Th2Co11Ni6 in R-3m | ML-DFT-r2SCAN | bulk modulus: 171 GPa
In12GaAgRh10 in P4/nmm | ML-DFT-r2SCAN | bulk modulus: 144 GPa
La2TaFe in Imm2 | ML-DFT-r2SCAN | bulk modulus: 48.7 GPa
Ti5Cr2C7 in P-1 | ML-DFT-r2SCAN | bulk modulus: 250 GPa
CdGaBi in P3m1 | ML-r²SCAN+rVV10 | bulk modulus: 47.7 GPa
MgTi8S16 in P-3m1 | ML-DFT-r2SCAN | bulk modulus: 43.5 GPa
Bi2Mg6O9 in C2/m | ML-DFT-r2SCAN | bulk modulus: 95 GPa
YNiP2Pd4 in Cmcm | ML-DFT-r2SCAN | bulk modulus: 158 GPa